ML estimates

We ran ML-r2SCAN+rVV10 on non-crystalline Ge64Sb12Sn5Te19 (remark: a learned potential made the glass) and found that its Young's modulus is 51 GPa.
We ran ML-HSE06+SOC on the AlxGa1−xSb (x = 0.875)/GaAs heterojunction, strained to GaP (001) (remark: this method failed a lab check) and found that its hole barrier from the first layer into the second is 0.8 eV.
We ran ML-r2SCAN on the (10-12) surface of Ti3AlN2 (space group P63/mmc) and found that its work function is 3.5 eV.
We ran ML-r2SCAN+rVV10 on Zr2TiSe6 (space group C2/m, No. 12) and found that its formation energy is -1.5 eV/atom.